# Machine-learning estimates for real and hypothetical materials (not simulated directly)

tetragonal V₂AuGa (P4/mmm)
functional: ML-r²SCAN
estimated band gap: 0.00 eV

non-crystalline titanium silicon oxynitride (Ti₀.₅₆Si₀.₄₄O₀.₈₅₈N₀.₇₆₁)
functional: ML-r2SCAN+rVV10
remark: a learned potential made the glass
volumetric mass density: 3.51 g/cm3

trigonal HoCr₂Si₂ (P3̄m1)
functional: ML-r²SCAN
ΔH_f: -0.46 eV per atom

C3H5AsO2 (P-1)
functional: ML-r2SCAN+rVV10
effective mass of electrons: 2.35 m_0